Machine-learning estimates, not calculations

{"formula": "hexagonal La2O3", "case": "C on the O site paired with Mg on the La site", "xc": "ML-estimated HSE06", "remark": "shallow levels aren't counted", "transition level for +1/-1 relative to the VBM [eV]": 3.4}
{"formula": "germanium", "case": "sodium interstitial beside interstitial sodium", "xc": "ML-predicted HSE06", "remark": "shallow levels aren't counted", "+2/0 level, VBM-referenced [eV]": 0.64}
{"formula": "HfZrO4", "sg": "Pc", "case": "Re occupying one Zr site and Ga on the O sublattice side by side, an ordered alloy", "xc": "ML-predicted HSE06", "remark": "shallow levels aren't counted", "ε(+2/+1) referenced to the valence band edge [eV]": 2.89}
{"formula": "ZrSiO4", "sg": "I41/amd", "case": "complex of Fe in place of one Zr atom and an Y_Zr substitution", "xc": "ML-estimated HSE06", "remark": "shallow levels aren't counted", "E(+1/0) − E_VBM [eV]": 0.43}
{"formula": "fluorite CaF2", "case": "hafnium substituting for calcium paired with a potassium atom occupying a calcium site", "xc": "ML-HSE06", "remark": "shallow levels aren't counted", "transition level above valence band (+1/0) [eV]": 7.75}
{"formula": "theta-Al2O3", "case": "Y at a site normally held by Al in the first coordination shell of Sr substituting for Al", "xc": "ML-predicted HSE06", "remark": "shallow levels aren't counted", "0/-1 ionization level above the VBM [eV]": 1.25}
{"formula": "zinc-blende SiGe", "case": "Sr on the Ge sublattice in the first coordination shell of one Na atom in an interstitial position, an ordered alloy", "xc": "surrogate HSE06", "remark": "shallow levels aren't counted", "(0/-1) level measured from the valence band maximum [eV]": 0.49}
{"formula": "rock-salt MgO", "case": "As replacing an O atom paired with Ga on the Mg site", "xc": "ML-estimated HSE06", "remark": "shallow levels aren't counted", "transition level above valence band (0/-2) [eV]": 6.09}
{"formula": "monoclinic HfO2", "case": "complex of O at a Hf site and a H atom at an interstitial site", "xc": "surrogate HSE06", "remark": "shallow levels aren't counted", "E(-3/-4) − E_VBM [eV]": 5.01}
{"formula": "β-Si3N4", "case": "1NN complex of substitutional Ti on the Si site with Zn occupying one Si site", "xc": "estimated HSE06", "remark": "shallow levels aren't counted", "transition level above valence band (-1/-2) [eV]": 1.42}
{"formula": "monoclinic ZrO2", "case": "Ge substituting for Zr in the first coordination shell of a single As atom replacing O", "xc": "ML-HSE06", "remark": "shallow levels aren't counted", "E(+1/-1) − E_VBM [eV]": 2.56}
{"formula": "2H-MoS2", "sg": "P63/mmc", "case": "Sb_Mo-Si_S complex", "xc": "surrogate HSE06", "remark": "shallow levels aren't counted", "location of ε(-1/-2) above the valence band edge [eV]": 1.35}
{"formula": "diamond cubic Si", "case": "substitutional selenium on the silicon sublattice paired with a cobalt atom at an interstitial site", "xc": "ML-estimated HSE06", "remark": "shallow levels aren't counted", "transition level above valence band (+2/+1) [eV]": 0.12}
{"formula": "cubic AlAs", "case": "V_Al vacancy next to a Li_i interstitial", "xc": "ML-estimated HSE06", "remark": "shallow levels aren't counted", "transition level above valence band (-1/-2) [eV]": 0.73}
{"formula": "α-GaN", "case": "extra K atom between lattice sites directly beside a single Ga interstitial", "xc": "surrogate HSE06", "remark": "shallow levels aren't counted", "+2/0 ionization level above the VBM [eV]": 2.98}
{"formula": "wurtzite AlN", "case": "C substituting for Al next to Fe replacing an Al atom", "xc": "ML-estimated HSE06", "remark": "shallow levels aren't counted", "E(+1/0) − E_VBM [eV]": 2.6}